ML-r²SCAN+U+rVV10 gives K3AgMn2Cl8 [P-3m1, #164] a hole effective mass m_h* in the (001) plane of 4 mₑ. ML-r2SCAN meta-GGA gives Hf7TiAl8Ir16 [Immm] a lowest bulk plasmon energy of 19 eV. ML-r2SCAN meta-GGA predicts that La2AgGa [Fm-3m, #225] has a DOS at E_F of 0.8 per eV per atom. ML-r2SCAN meta-GGA predicts that Ba2CuInS4 [P42/nmc] has a C13 of 33 GPa.